| Formula | Symmetry | System | Method | Remark | Result |
|---|---|---|---|---|---|
| film of ScAl3(111) (Pm-3m) on MgGeN2(010) (Pna2_1) | - | - | ML-r2SCAN+rVV10 with HSE06 band edges | this method failed a lab check | φ_Bn 1.44 eV |
| non-crystalline Al31.5K14.2O54.3 | - | - | ML-r2SCAN with HSE06's shift | a learned potential made the glass; this method failed a lab check | estimated Tauc-plot optical bandgap 5.01 eV |
| orthorhombic ordered Ba0.75Ca0.25 | Pnma, orthorhombic | neutral Ba-site vacancy (V_Ba), barium chemical potential at its upper limit | ML-r²SCAN | - | E_form 0.94 eV |
| Bi(0001) in contact with V2O5(001) | - | - | ML-r2SCAN+rVV10 with HSE06 band edges | - | φ_Bn 0.55 eV |
| orthorhombic barium aluminum oxide (BaAl2O4) | Imma, orthorhombic | vacancy-mediated O self-diffusion, ion charge: -2, path: the easiest | ML-r2SCAN+U on a learned potential's paths | - | diffusion energy barrier 0.58 eV |
| Ir(111) in contact with OsB2(210) | - | - | ML-r2SCAN+rVV10 | this method failed a lab check | W_sep 3.91 J m⁻² |
| orthorhombic Ti3V2N2 | Pbcn, orthorhombic | - | ML-r2SCAN, quasi-harmonic to first order | - | mean linear thermal expansion coefficient at 300 K from r2SCAN 6.1 ppm/K |
| monoclinic VAsO4 | C2/m, monoclinic | - | ML-r2SCAN+rVV10 | - | conduction-band effective mass 4.7 m₀ |
| orthorhombic gadolinium orthoborate (GdBO3) | Cmcm, orthorhombic | (310) facet, from the bulk band edges | ML-r²SCAN | - | VBM depth below vacuum 6.72 eV |
| orthorhombic Cu3SbTeSe3 | Cmmm, orthorhombic | - | ML-r2SCAN, quasi-harmonic to first order | - | mean linear thermal expansion coefficient at 300 K from r2SCAN 11.8 ppm/K |
| Pm-3m ZrRu(110) on F-43m GaSb(110) | - | - | ML-r2SCAN+rVV10 | this method failed a lab check | W_sep 2.42 J m⁻² |
| non-crystalline Y24.2Bi14.1Sr2O59.6 | - | - | ML-r2SCAN+rVV10 | a learned potential made the glass | energy of formation ΔE_f -2.91 eV/atom |
| triclinic Li8TaO6 | P-1, triclinic | - | ML-r2SCAN and HSE06 | - | ε(0) 12.4 |
| monoclinic Ca3MgHgSbTe3 | Cm, monoclinic | - | ML-r2SCAN and r2SCAN+rVV10 | - | ε(0) 16.5 |
| largely disordered CaSr on amorphous HfSiO4 | - | - | ML-r²SCAN | a learned potential made the glass; this method failed a lab check | effective work function of the metal on the dielectric 3.57 eV |
| amorphous Si50Ge37Ca9La4 oxide | - | - | ML-r²SCAN | a learned potential made the glass | static dielectric constant 6.10 |
| non-crystalline Mg30.4Al15.7O53.9 | - | - | ML-r2SCAN+rVV10 | a learned potential made the glass | dens. 2.99 g/cc |
| triclinic VAs3O9 | P-1, triclinic | (011) facet, from the bulk band edges | ML-r2SCAN+U | - | VBM depth below vacuum 7.54 eV |
| ML PtTe2 on a Pt(110) electrode | - | - | ML-r2SCAN+rVV10 | - | unrelaxed work of separation W_sep 2.17 J m⁻² |
| a-FeNbTa (atomic ratio Fe:Nb:Ta = 80:12:8) | - | - | ML-r²SCAN | a learned potential made the glass; the modulus is about 15% above a fully relaxed glass's | Young's modulus 143 GPa |
| CuZn(110) in contact with CeO2(110) | - | - | ML-r2SCAN+rVV10 with HSE06 band edges | - | φ_Bn 0.89 eV |
| non-crystalline Si20.9Al8.6Ca7.9O62.6 | - | - | ML-r2SCAN+rVV10 | a learned potential made the glass | Young's modulus 75 GPa |
| amorphous Zr0.6Ga0.4O1.8 on monolayer WSe2 | - | - | ML-r2SCAN with hybrid band edges | a learned potential made the glass; this method failed a lab check | conduction-band offset ΔE_c (Zr0.6Ga0.4O1.8 minus WSe2) 0.89 eV |
| trigonal ordered HgSe0.25S0.75 | P3_221, trigonal | for T = 300 K | ML-r²SCAN | - | lattice thermal conductivity without isotope scattering 0.72 W/m·K |
| monoclinic Ta2Nb4Ga3C3 | C2/c, monoclinic | - | ML-r²SCAN | - | Drude plasma frequency 3.90 eV |
| In2SnI2 bilayer | - | - | ML-r2SCAN+rVV10 | this method failed a lab check | work of separation W_sep 0.217 J m⁻² |
| rhombohedral NaBe4As2 | R-3m, rhombohedral | - | ML-r2SCAN+rVV10 | - | bulk modulus K 60 GPa |
| a-ZrO2 with an In3Mo metal gate | - | - | ML-r²SCAN | a learned potential made the glass | unrelaxed work of separation 0.54 J m⁻² |
| film of HfW2(100) (Fd-3m) on MgPSe3(0001) (R-3) | - | - | ML-r2SCAN+rVV10 with HSE06 band edges | this method failed a lab check | φ_Bn 1.55 eV |
| rhombohedral Nb4Te16MoRh3 | R-3c, rhombohedral | - | ML-HSE06 | - | estimated band gap 0.00 eV |
| InGaAs2(100) (P-4m2) [zincblende (110)]/InGaO3(0001) (P6_3/mmc) heterojunction | - | - | ML-r2SCAN+rVV10 with HSE06 band edges | - | valence band offset ΔE_v (positive if lower in InGaO3) 3.11 eV |
| hexagonal Sc2CuGa3 | P6_3/mmc, hexagonal | - | ML-r²SCAN | - | Drude plasma frequency 3.54 eV |